Formula; Symmetry; System; Theory; Remark; Result
double perovskite Sr2DyNbO6; -; Fe atom occupying a Nb lattice site, in the growth environment that most promotes this defect; ML-r2SCAN with HSE06 band edges; further charges may be stable; E_form (EF at midgap) 0.20 eV
FeMg2; Fmm2, orthorhombic; -; ML-DFT-PBEsol; -; electron-phonon resistivity at 300 K 20.6 μΩ-cm